Every entry in this file is a machine-learned estimate of what the listed functional would return, not a calculated or measured result. Some random noise has been added.

The predicted work of separation (relaxed separated slabs minus the joined interface, per unit area, with the impurity on its preferred side) for a film of Pb(111) on X1 oxyorthosilicate-type La2SiO5(100) with a sheet density of 5.7e14 carbon atoms per cm² at the interface (remark: this method failed a lab check: a work of adhesion's change between two substrates), using estimated r2SCAN+rVV10, is 0.43 J/m².
We report the estimated HSE06 association energy for neutral defects (isolated defects minus complex) for Fe on Zn's site next to interstitial Pt in wurtzite ZnO (P63mc) as about 1.4 eV.
Density functional theory with estimated r2SCAN puts the bulk-to-interface transfer energy (dopant energy at the best interface site minus that in the semiconductor) for interstitial zirconium at the Si(111) face beneath a layer of Au (fcc) (remark: an idealized interface) at -3.12 eV.
Checked the estimated r2SCAN interfacial segregation energy for magnesium occupying one Si site where Nb meets Si(110) (remark: an idealized interface) and got about -2.78 eV.
For a system consisting of Sc(0001) deposited over hydrogen at a coverage of 1.50 ML on spinel-type MgAl2O4(001) (remark: not checked against measurements), the estimated r2SCAN relaxed separation energy per unit area is 0.60 J/m².
Applied to vanadium on Ge's site next to interstitial N in zinc-blende SiGe (F-43m, an ordered alloy), estimated HSE06 gives the association energy (isolated defects minus complex) for neutral pair from neutral constituents as 2.76 eV.
[estimated r2SCAN] The work of adhesion (energy per area to part the interface into relaxed surfaces, leaving the impurity where the energy is lower) for the Pd(111)/delafossite-type PtCoO2(11-20) boundary decorated with a sheet density of 1.2e15 fluorine atoms per cm² (remark: not checked against measurements) is 2.2 J/m².
This section concerns rhombohedral perovskite-type LaAlO3(10-14) coated with Ag(111), with a sheet density of 3.7e14 chlorine atoms per cm² at the boundary (remark: this method failed a lab check: a work of adhesion's change between two substrates), whose relaxed adhesion energy (work per area to split the interface, minimized over which surface keeps the impurity) in estimated r2SCAN+rVV10 is 0.8 J/m².
This section concerns the O_{Si}-Y_{Ge} complex in zinc-blende Si0.5Ge0.5 (F-43m, cubic, an ordered alloy), whose binding energy (positive if bound) for neutral pair from neutral constituents in estimated HSE06 is about 3.5 eV.
Result for gallium substituting for Si at an interface site in the TaSi2/SiGe(110) stack (remark: an idealized interface), estimated r2SCAN level, interface segregation energy: about -0.3 eV.
With estimated HSE06, the E<sub>bind</sub> (positive = bound) for neutral defects for La on the Hf site neighboring Mn at an interstitial site (La<sub>Hf</sub>–Mn<sub>i</sub>) in ordered Hf<sub>0.5</sub>Zr<sub>0.5</sub>O<sub>2</sub> (Pc, ordered arrangement of the alloy atoms) is 5.1 eV.
The short answer is that the estimated HSE06 association energy for neutral pair from neutral constituents (energy cost of separating the pair) for a Ti_{Y}-Cu_{Y} pair in cubic Y2O3 is about 4.6 eV.
